Values estimated by a neural network for real and hypothetical materials (not simulated directly)

With ML-r2SCAN, we obtain for AlSnIrO6 in P2_12_12_1, #19 a bulk modulus B of 221 GPa. Calculations on Y5SbTe4 in I4/m, #87 with ML-r²SCAN+rVV10 yield a bulk modulus B of 68 GPa.